{"compound": "NbIr on Si(110), with segregated B", "method": "ML-r²SCAN", "energy per unit interface area [J m⁻²]": 0.23}
{"compound": "Zr5Si3 on ZnSe(001)", "method": "ML-r²SCAN", "energy per unit interface area [J m⁻²]": -0.07}
{"compound": "LaS/AlGaAs2(001)", "method": "ML-r²SCAN", "energy per unit interface area [J m⁻²]": 0.38}
{"compound": "Ru2Si/BeTe(001)", "method": "ML-r²SCAN", "energy per unit interface area [J m⁻²]": 1.36}